BiCo2Ga (space group #166) / ML-r²SCAN / intraband plasma frequency: 3.83 eV
In2NiPdSc2 (space group #72) / ML-r²SCAN / intraband plasma frequency: 3.18 eV
Ta4GaGeZr2 (space group P-6m2) / ML-r²SCAN / intraband plasma frequency: 3.57 eV
Ti2MnFeMo8 (space group #44) / ML-r²SCAN / intraband plasma frequency: 3.41 eV
Y5Al3Sn4Au16 (space group #12) / ML-r²SCAN / intraband plasma frequency: 3.52 eV
Cr5AlSn2 (space group #140) / ML-r²SCAN / intraband plasma frequency: 2.18 eV
Ba6AgGa2 (space group #71) / ML-r²SCAN / intraband plasma frequency: 1.42 eV
Ac12Sn4TeSe6S (space group #35) / ML-r²SCAN+rVV10 / intraband plasma frequency: 2.34 eV